A fitted model's guesses for materials that may not exist (not simulated directly):

formula	functional	remark	result
Pd(111) on Ni2B(112) (CuAl2 structure)	ML-r2SCAN+rVV10	this method failed a lab check	work of separation W_sep 3.98 J/m²
SnSe monolayer/AuAl2 (111)	ML-r2SCAN+rVV10	-	rigid work of separation 1.16 J/m²